Estimates for ideal, clean interfaces

tetragonal AgInS₂ (101)/rhombohedral Cs₂O (0001) by surrogate r2SCAN+rVV10 => work of interfacial separation 0.45 J/m²